Surrogate-model predictions for known or invented materials

Within ML-r2SCAN, rhombohedral intermetallic Pt₂₆Cu₂₇Sn₂₅ (#166) is found to have a cell volume per atom of 17 A^3/atom.
Ba2Sr2Mg3Sb4As2 (Cmc21) was studied in ML-r2SCAN+rVV10, where its cell volume per atom equals 31 A^3/atom.
cubic Au₂Rh₇Pd₃Sn₇Sr₃ (#216) was studied in ML-r2SCAN, where its cell volume per atom equals 20 A^3/atom.
Within ML-r2SCAN, orthorhombic Pd₆FeGa₅AlSr₆ (#63) is found to have a cell volume per atom of 23 A^3/atom.